# A fitted model's guesses for known or invented materials

ZrW$_{31}$ intermetallic (space group Fm$\bar{3}$m), (100) surface plane; ML-DFT-r2SCAN; work function: 4.05 eV